Surrogate-model predictions

| compound | method | remark | work of separation [J/m²] |
|---|---|---|---|
| hexagonal Cd (0001)/cubic MgPd (111) stack | estimated r2SCAN+rVV10 | - | 2.2 |
| R-3m Ba3Nb2O8(01-12) on P-3m1 SrZn2As2(10-11) | estimated r2SCAN+rVV10 | - | 0.78 |
| cubic La (100)/tetragonal SrTiN2 (001) stack | estimated r2SCAN+rVV10 | this method failed a lab check: work of separation | 1.47 |
| Al (111) deposited on Zr-terminated orthorhombic perovskite-type CaZrO3 (010) | estimated r2SCAN+rVV10 | this method failed a lab check: a work of adhesion's change between two substrates | 1.3 |
| orthorhombic ScGe (001)/tetragonal Ba4Sb2O (001) stack | estimated r2SCAN+rVV10 | this method failed a lab check: work of separation | 1.04 |
| orthorhombic Pd3S (111)/rutile-type IrO2 (101) stack | estimated r2SCAN+rVV10 | - | 2.13 |
| cubic HfC (100)/cubic SrHg (111) stack | estimated r2SCAN+rVV10 | - | 1.39 |
| hexagonal Sr (10-10)/orthorhombic AlInN2 (010) [wurtzite (10-10)] stack | estimated r2SCAN+rVV10 | this method failed a lab check: work of separation | 2.16 |
| rhombohedral NdAlO3 (0001)/InSe (0001) (P-6m2) stack | estimated r2SCAN+rVV10 | - | 0.35 |
| P4/mmm MnPd(001) on I41/amd Sn(100) | estimated r2SCAN+rVV10 | - | 2.7 |
| hexagonal Mn5Ge3 (10-10)/scheelite-type CaZnF4 (112) stack | estimated r2SCAN+rVV10 | this method failed a lab check: work of separation | 0.88 |
| P4/mmm TiAlN2(001) [rock salt (100)] on Imm2 Cu2GeTe3(010) | estimated r2SCAN+rVV10 | - | 1.11 |
| body-centered cubic Mo (110)/cubic ScB12 (110) stack | estimated r2SCAN+rVV10 | - | 4.67 |
| rock-salt NbN (100)/tetragonal RbN3 (001) stack | estimated r2SCAN+rVV10 | this method failed a lab check: work of separation | 0.71 |
| trigonal CaCd2Sb2 (0001)/cubic SiC2N4 (111) stack | estimated r2SCAN+rVV10 | - | 0.87 |
| cubic ZrB12 (100)/B2 YbIn (100) stack | estimated r2SCAN+rVV10 | - | 2.95 |